Approximate values from a learned model for real and hypothetical materials (not simulated directly)

a-SbSeS (atomic ratio Sb:Se:S = 32:36:32) / ML-r2SCAN+rVV10 (remark: a learned potential made the glass) / formation energy: -0.13 eV/atom
amorphous Ti40W33Si19Nb8 oxide / ML-r2SCAN+rVV10 (remark: a learned potential made the glass) / formation energy: -2.76 eV/atom
amorphous Sb12Ag75Te13 / ML-r2SCAN+rVV10 (remark: a learned potential made the glass) / formation energy: 0.05 eV/atom
a-SbTeSe (atomic ratio Sb:Te:Se = 33:37:30) / ML-r2SCAN+rVV10 (remark: a learned potential made the glass) / formation energy: -0.07 eV/atom
amorphous Si75Na14Sr11 oxide / ML-r2SCAN+rVV10 (remark: a learned potential made the glass) / formation energy: -2.96 eV/atom
a-SiB:H (19 at.% Si, 65 at.% B and 16 at.% H, 1.552 g/cc) / ML-r2SCAN+rVV10 (remark: a learned potential made the glass) / formation energy: 0.25 eV/atom
a-Al–B–O–N (35.8 at.% Al, 7.3 at.% B, 40.9 at.% O and 15.9 at.% N) / ML-r2SCAN+rVV10 (remark: a learned potential made the glass) / formation energy: -2.54 eV/atom
amorphous Sb64Si6Te20S10 / ML-r2SCAN+rVV10 (remark: a learned potential made the glass) / formation energy: 0.03 eV/atom
a-Nb–Al–O–N (31.27 at.% Nb, 0.97 at.% Al, 44.05 at.% O and 23.72 at.% N) / ML-r2SCAN+rVV10 (remark: a learned potential made the glass) / formation energy: -2.24 eV/atom
a-B–Si–Y–O (22.9 at.% B, 9.5 at.% Si, 5.7 at.% Y and 61.9 at.% O) / ML-r2SCAN+rVV10 (remark: a learned potential made the glass) / formation energy: -2.85 eV/atom
a-CaGaTe (atomic ratio Ca:Ga:Te = 18:9:73) / ML-r2SCAN+rVV10 (remark: a learned potential made the glass) / formation energy: -0.38 eV/atom
a-La–W–Te–Pb–O (18.06 at.% La, 11.49 at.% W, 2.3 at.% Te, 0.99 at.% Pb and 67.16 at.% O) / ML-r2SCAN+rVV10 (remark: a learned potential made the glass) / formation energy: -2.96 eV/atom